tetragonal MnGaRhO6 [P42nm]
functional: ML-r2SCAN+U
spin polarisation at Fermi level: 97 %